Predictions of a model fitted to DFT for possibly hypothetical materials:

Q: What does ML-r2SCAN+rVV10 give for a neutral S-site vacancy (V_S) in BiS (bismuth monosulfide) (R3m) (in the sulfur-rich limit)?
A: The defect formation energy is 1.6 eV.

Q: What does ML-r2SCAN meta-GGA give for Sc2CeTiC4 (P2/m)?
A: The incompressibility is 168 GPa.

Task: estimate the ML-HSE06 hybrid DFT result for Rb3Sc3TiS8 (R-3m).
Answer: predicted band gap 2.0 eV

Q: What does ML-r2SCAN+rVV10 give for Nb(110) bonded to Mo2C(110) (ζ-Fe2N type) (remark: this method failed a lab check)?
A: The W_sep is 4.6 J m⁻².

Task: estimate the ML-HSE06+SOC result for the junction between AlAsSb (Sb fraction 0.5625) and In0.625Al0.375As0.5P0.5 on a (001) ZnTe substrate (remark: this method failed a lab check).
Answer: barrier height for holes going from AlAs0.4375Sb0.5625 to In0.625Al0.375As0.5P0.5 0.3 eV

Task: estimate the ML-r2SCAN+rVV10 result for orthorhombic NiGe(001)/wurtzite-derived Zn2PN3(100) (remark: this method failed a lab check).
Answer: W_sep 1.6 J m⁻²

Q: What does ML-r2SCAN meta-GGA give for the (113) surface of MgV5Cr6Ru8 (P21/m)?
A: The work function Φ is 4.4 eV.

Q: What does ML-r2SCAN+rVV10 with HSE06 band edges give for a W atom occupying a Sb lattice site (W_Sb) in Mg5Ag2Sb4 (P-42m) (remark: further charges may be stable)?
A: The (+1/0) charge transition level above the VBM is 0.1 eV.

Task: estimate the ML model of a learned potential result for amorphous Al60Sr28Si12 oxide.
Answer: density (d) 3.3 g/cm^3

Task: estimate the ML-r2SCAN with HSE06 band edges result for Sn on Ge's site in Ge5Si11 (P1) (in the growth that favours it most) (remark: further charges may be stable).
Answer: midgap formation energy 0.4 eV

Q: What does ML-r2SCAN meta-GGA give for Li14MgZn3Sn3F34 (R-3)?
A: The incompressibility is 57 GPa.

Q: What does ML-r2SCAN+U and PBEsol+U give for La3TiO6 (Amm2)?
A: The static dielectric constant κ is 22.

Task: estimate the ML-r2SCAN with HSE06 band edges result for an Al atom occupying a Mg lattice site (Al_Mg) in MgSe (magnesium selenide) (F-43m) (in the growth environment that most promotes this defect) (remark: further charges may be stable).
Answer: midgap formation energy -0.5 eV

Task: estimate the ML-r2SCAN with HSE06 band edges result for Ag3Sn on an O-terminated diamond(001) substrate (remark: this method failed a lab check).
Answer: n-SBH 3.0 eV

Task: estimate the ML-r2SCAN+rVV10 with HSE06 band edges result for the cubic CsBr(110)/orthorhombic BaSiN2(010) interface.
Answer: barrier height for holes going from CsBr to BaSiN2 -3.1 eV

Task: estimate the ML-r2SCAN meta-GGA result for a Mg2Rh5ZnB2(210) slab (P4/mbm).
Answer: work function Φ 4.3 eV

Q: What does ML-r2SCAN with HSE06 band edges give for Sc3RuC4 on N-terminated diamond(001) (remark: this method failed a lab check)?
A: The n-SBH is 3.4 eV.

Q: What does ML-HSE06 hybrid DFT give for a KLiS4(001) slab (C2/c) (from the bulk band edges)?
A: The ionization potential (IP) is 4.8 eV.

Q: What does ML-r2SCAN meta-GGA give for the amorphous HfO2/Ir3Sb interface (remark: a learned potential made the glass; this method failed a lab check)?
A: The effective gate work function φm,eff is 4.8 eV.

Q: What does an ML model of a learned potential give for non-crystalline silicon scandium oxynitride (Sc/(Si+Sc) = 0.1, N/(N+O) = 0.14)?
A: The density (d) is 2.5 g/cm^3.

Task: estimate the ML-r2SCAN+rVV10 result for cubic HoTl(110)/β-Mo2N(101) (remark: this method failed a lab check).
Answer: W_sep 3.5 J m⁻²

Q: What does ML-r2SCAN+rVV10 give for YGeP4 (P2/c)?
A: The formation enthalpy is -0.6 eV per atom.

Task: estimate the ML-HSE06+SOC result for the junction between Si0.15625Ge0.75Sn0.09375 and In0.3125Al0.6875As0.9375P0.0625 on a (110) GaAs substrate (remark: this method failed a lab check).
Answer: barrier height for holes going from Si0.15625Ge0.75Sn0.09375 to In0.3125Al0.6875As0.9375P0.0625 0.9 eV

Q: What does ML-r2SCAN+rVV10 with HSE06 band edges give for Nb(110) bonded to LiNbO3(11−20) (lithium niobate type)?
A: The n-SBH is 0.8 eV.